Rough figures, taken from calculations and perturbed at random.

The entry for the La–F complex (La_Zr–F_O) in ordered Hf0.5Zr0.5O2 (Pc, an ordered alloy) (remark: F_O–La_Zr(-2) has rearranged away from the named sites; the host may rearrange around F_O–La_Zr(-2)) records the approximate HSE06 (0/2-) thermodynamic transition level below the conduction band edge as about -0.1 eV.
For Cl on S's site next to F on S's site in 2H-MoS2 (P63/mmc), we find the approximate HSE06 (1+/0) thermodynamic transition level below the conduction band edge to be 0.7 eV.
For B on C's site next to B on C's site in C (Fd-3m), approximate HSE06 gives the (0/1-) thermodynamic transition level below the conduction band edge as 4.12 eV.
In the case of the H–vacancy complex (H_i–Va_Ge) in zinc-blende Si0.5Ge0.5 (F-43m, an ordered alloy) (remark: v_Ge–H_i(+1) can rearrange into a lower defect; v_Ge–H_i(0) can rearrange into a lower defect; at or just beyond a band edge in HSE06), the (1+/0) thermodynamic transition level below the conduction band edge from approximate HSE06 is about 1.00 eV.
Note on the vacancy–Zn complex (Va_O–Zn_Al) in α-Al2O3 (remark: at or just beyond a band edge in HSE06): (1-/2-) thermodynamic transition level below the conduction band edge with approximate PBE0 is -0.16 eV.
For the (2+/2-) thermodynamic transition level below the conduction band edge of a C-on-O substitution in ordered Hf0.5Zr0.5O2 (Pc, an ordered alloy), approximate HSE06 yields 2.57 eV.
For a system consisting of a Zn-on-Al substitution in AlN, the approximate HSE06 (1+/0) thermodynamic transition level below the conduction band edge is about 5.94 eV.
